These calculated values have been blurred a little, so none is exact

monoclinic HfO2 (P21/c), S on the O site paired with a missing O atom; approximate HSE06 (remark: a level of S_O–v_O may be missing); pair binding energy at total charge +2 1.26 eV
4H-SiC, Si at a site normally held by C and an empty C lattice site side by side; approximate HSE06 (remark: Si_C–v_C can rearrange into a lower defect); fixed-charge binding energy (q = +2) 0.51 eV
CuAu-I ordered InGaAs2 (P-4m2), vacancy of As next to a vacancy of Ga, an ordered alloy; approximate HSE06 (remark: v_Ga can rearrange into a lower defect); pair binding energy at total charge -2 1.89 eV
zircon (ZrSiO4), F_O-V_O pair; approximate HSE06; E_B (neutral) 0.36 eV
monoclinic ZrO2, single Mg atom replacing Zr next to N on the O sublattice; approximate HSE06; binding energy (attraction positive) for Mg_Zr(-2) + N_O(+4) → Mg_Zr–N_O(+2) 2.95 eV
HfZrO4 (Pc), Al at a site normally held by Zr as a nearest neighbour of the Ga-on-Hf substitution, an ordered alloy; approximate HSE06 (remark: some electrons of Al_Zr–Ga_Hf(-4) may be the host's own; the host may rearrange around Al_Zr–Ga_Hf(-4); some electrons of Ga_Hf(-3) may be the host's own; the host may rearrange around Ga_Hf(-3)); complex binding energy, Al_Zr(-1) + Ga_Hf(-3) → Al_Zr–Ga_Hf(-4) -0.36 eV
rutile GeO2 (P42/mnm), F on O's site next to Sb on Ge's site; approximate HSE06; binding energy (positive if they attract) (F_O(+1) + Sb_Ge(+1) + 2 e⁻ → F_O–Sb_Ge(0)) -0.12 eV
w-AlN, complex of O on the N sublattice and S on the N sublattice at nearest-neighbour separation; approximate HSE06; binding energy of the complex formed via O_N(+1) + S_N(+1) → O_N–S_N(+2) -0.53 eV
rock-salt MgO, one F atom in place of a host O atom paired with substitutional Al on the Mg site at nearest-neighbour distance; approximate HSE06; Fermi-level-dependent binding energy at the conduction band's bottom 0.48 eV
diamond cubic Si, C on Si's site next to interstitial O; approximate HSE06; binding energy of the pair in charge state 0 0.55 eV
α-GaN, nearest-neighbour pair of the Si-on-Ga substitution and interstitial F; approximate HSE06 (remark: F_i can rearrange into a lower defect); binding energy with pair and constituents neutral 3.61 eV
β-Si3N4, one Hf atom in place of a host Si atom next to substitutional Al on the Si site; approximate HSE06 (remark: some electrons of Al_Si–Hf_Si(-3) may be the host's own; some electrons of Hf_Si(-2) may be the host's own); complex binding energy for total charge -3 -1.37 eV
zinc-blende GaAs, As on Ga's site next to Ga on As's site; approximate HSE06; neutral complex dissociation energy 2.07 eV
wurtzite ZnO (P63mc), nearest-neighbor pair of a Zn atom at an interstitial site and Mg on the Zn site; approximate HSE06 (remark: Mg_Zn–Zn_i(+2) has rearranged away from the named sites); binding energy (positive if they attract) (between neutral defects) -0.07 eV
HfSiO4 (I41/amd), P on Si's site next to a vacancy of O; approximate HSE06; fixed-charge binding energy for P_Si(-1) + v_O(0) → P_Si–v_O(-1) 0.58 eV
sapphire (Al2O3), nearest-neighbor pair of a Zn_Al substitution and calcium at an aluminum site; approximate HSE06; binding energy (positive if they attract) (Ca_Al(-1) + Zn_Al(-1) → Ca_Al–Zn_Al(-2)) 0 eV
bulk hexagonal BN, V_N defect directly beside C occupying one B site; approximate HSE06 (remark: C_B–v_N can rearrange into a lower defect); binding energy of the pair in charge state -2 3.98 eV
bulk 2H-MoS2, F on S's site next to F on S's site; approximate HSE06; fixed-charge binding energy (q = 0) 0.14 eV
hexagonal La2O3, Al_La-O_i pair; approximate HSE06; binding energy (positive if they attract) (Al_La(0) + O_i(-2) → Al_La–O_i(-2)) 0.91 eV
α-quartz SiO2 (P3221), one Ga atom in place of a host Si atom directly beside Sn substituting for Si; approximate HSE06; binding energy at E_F = mid-gap -0.02 eV
zinc-blende ZnSe (F-43m), Al_Zn-N_Se pair; approximate HSE06; binding energy (positive if they attract) (Fermi level at the conduction band's bottom) 1.29 eV
bixbyite Y2O3, O_i-O_i complex; approximate HSE06; pair binding energy at total charge +2 -0.1 eV
diamond, H at an interstitial site in the first coordination shell of a single Sn atom replacing C; approximate HSE06; binding energy at E_F = mid-gap -0.1 eV
zinc-blende BAs, Si occupying one As site directly beside the Si-on-As substitution; approximate HSE06; binding energy with the Fermi level at mid-gap -0.78 eV
2H-WS2, V_S-V_S pair; approximate HSE06 (remark: v_S–v_S(-2) has its parts in two layers); binding energy associated with v_S(-1) + v_S(-1) → v_S–v_S(-2) -0.18 eV
cubic AlAs, Be at an Al site next to Si at an Al site; approximate HSE06; binding energy (positive if they attract) (Be_Al(-1) + Si_Al(+1) → Be_Al–Si_Al(0)) 0.34 eV
diamond-cubic Ge (Fd-3m), arsenic substituting for germanium paired with a F_i interstitial; approximate HSE06; complex binding energy with E_F at mid-gap 0.84 eV